Calculated results with some random noise added

approximate HSE06 gives a substitutional lithium impurity at the magnesium site neighboring a substitutional titanium impurity at the magnesium site in rock salt MgO an E(+/0) - E_VBM of 3.42 eV.
approximate HSE06 predicts that Ge on Ga's site next to Sn on Ga's site in wurtzite GaN (space group P63mc) has a binding energy for neutral defects (positive means attraction) of -0.37 eV.
approximate HSE06 gives S on Si's site next to S on Si's site in diamond cubic Si (space group Fd-3m) a binding energy for S_Si⁰ + S_Si⁰ → (S_Si-S_Si)⁰ (positive means attraction) of 2.31 eV.
approximate HSE06 gives a substitutional germanium impurity at the aluminum site neighboring a substitutional lithium impurity at the aluminum site in w-AlN an E(+/0) - E_VBM of 0.52 eV.
approximate HSE06 predicts that a vacancy on the zinc sublattice neighboring hydrogen at an interstitial site in wurtzite ZnO (space group P63mc, hexagonal) has an E(0/-) - E_VBM of 0.7 eV.
approximate HSE06 gives As on Si's site next to a vacancy of Si in alpha-quartz SiO2 (space group P3221) (remark: As_Si–v_Si(+1) may not be converged) an E(+/0) - E_VBM of 1.95 eV.
approximate HSE06 predicts that N on O's site next to W on In's site in bixbyite In2O3 (space group Ia-3) has a binding energy for neutral defects (positive means attraction) of 2.49 eV.
approximate HSE06 gives a substitutional beryllium impurity at the silicon site neighboring a substitutional germanium impurity at the silicon site in 4H-SiC a binding energy for EF at midgap (positive means attraction) of 0.12 eV.
approximate HSE06 predicts that a vacancy of O next to interstitial H in anatase TiO2 (space group I41/amd) has a binding energy for V_O²⁺ + H_i⁺ → (V_O-H_i)³⁺ (positive means attraction) of -0.19 eV.
approximate HSE06 predicts that B migration by the interstitial mechanism in La2O3 (space group P-3m1) (hexagonal, charge -1, unpaired electrons: 2) (remark: If the spin changes on the way, to 0 unpaired electrons, the barrier in r2SCAN could be as low as 1.32 eV; If the spin changes on the way, to 0 unpaired electrons, the barrier in HSE06 could be as low as 1.39 eV) has an energy barrier for migration within the (0 0 1) plane of 2.01 eV.
approximate r²SCAN gives ruthenium interstitial migration in tetragonal SrTiO3 (charge state +4, unpaired electrons: 2) (remark: The search reached its limit of time before it had tried every likely hop, so a lower path is likelier than usual; The test that the top is a first-order saddle didn't settle) an E_mig for 3D diffusion of 0.82 eV.
approximate r²SCAN predicts that aluminum interstitial migration in zinc blende GaP (charge state +3) has an E_mig for 3D diffusion of 0.99 eV.